Estimates for ideal, clean interfaces

{"formula": "Pt3Sn (111)/V2O5 (001)", "xc": "ML-predicted r2SCAN+rVV10", "remark": "this method failed a lab check: a work of adhesion's change between two substrates", "ideal work of separation (W_sep) [J/m2]": 0.84}